Estimated by a model fitted to DFT

ML-predicted r2SCAN+rVV10 gives the Pm-3m ThRh3(110)/I-42d CdGeAs2(110) interface (remark: this method failed a lab check: work of separation) a W_sep of 3.3 J m-2. ML-predicted r2SCAN+rVV10 predicts that the I-42d SiO2(001)/Pnnm OsP2(010) interface has a W_sep of 1.7 J m-2. ML-predicted r2SCAN+rVV10 predicts that the Na2O(110)–NiAl(110) interface (remark: this method failed a lab check: a work of adhesion's change between two substrates) has a W_sep of 1.4 J m-2. ML-predicted r2SCAN+rVV10 gives the I4/mcm CuAl2(101)/Pnma SrNbO3(100) interface a W_sep of 1.8 J m-2.